Surrogate-model predictions (not calculations):

crystal & space group & method & remark & result \\
\hline
NaLiN2O6 & C2/c & ML-r²SCAN & - & ε_inf 2.27 \\
ZrMo8O26 & P-1 & ML-HSE & - & predicted bandgap energy 2.83 eV \\
VP on a Ge (001) substrate & - & ML-r²SCAN with HSE06 band edges & this method failed a lab check & E_c − E_F at the interface 0.64 eV \\
ML PdSe2/PtTe interface & - & ML-r²SCAN+rVV10 & - & unrelaxed work of adhesion 0.32 J/m^2 \\
hafnium titanium magnesium oxide glass (Ti/(Hf+Ti+Mg) = 0.17, Mg/(Hf+Ti+Mg) = 0.15) & - & ML-r²SCAN+rVV10 & a learned potential made the glass & modulus of elasticity in tension 143 GPa \\
amorphous As14Ge20Se56Te10 & - & ML-r²SCAN+rVV10 & a learned potential made the glass & energy of formation ΔE_f -0.11 eV/atom \\
Mn4RuCr4 & I4/mmm & ML-r²SCAN & - & intraband plasma frequency 3.21 eV \\
CaSi7Sb10 & P1 & ML-r²SCAN & - & electron effective mass 0.40 m0 \\
Cs2Te2 & P-62m & ML-r²SCAN+rVV10 & - & predicted bandgap energy 0.93 eV \\
non-crystalline Ir–Fe–Ta–Cu (66 at.% Ir, 17 at.% Fe, 11 at.% Ta and 6 at.% Cu) & - & ML-r²SCAN & a learned potential made the glass & energy of formation ΔE_f -0.08 eV/atom \\
Sc2CrSn6Bi9 & Pbam & ML-r²SCAN+rVV10 & - & intraband plasma frequency 3.40 eV \\
V2WMn & Immm & ML-GGA-PBEsol & - & modulus of rigidity 110 GPa \\
zinc tungsten oxide glass (W/(Zn+W) = 0.21) & - & ML-r²SCAN+rVV10 & a learned potential made the glass & energy of formation ΔE_f -1.80 eV/atom \\
ML MoTe2/Zr (0001) interface & - & ML-r²SCAN+rVV10 with HSE06 band edges & this method failed a lab check & E_c − E_F at the interface 0.58 eV \\
crystalline HfZr/amorphous Al2O3, with 4.5 O/nm² at the interface & - & ML-r²SCAN & a learned potential made the glass & unrelaxed W_sep 2.83 J/m^2 \\
amorphous Si56Ta32Al12 oxide & - & ML-r²SCAN & a learned potential made the glass & per-atom formation energy -2.94 eV/atom \\